Machine-learning estimates, not calculations

P42/ncm AuBr(001) on Fd-3m Si(100) by ML-estimated r2SCAN+rVV10 -> interfacial work of separation 0.5 J/m^2
P4132 Ta3Al2C(100) on Pm-3n W(100) by ML-estimated r2SCAN+rVV10 -> interfacial work of separation 5.6 J/m^2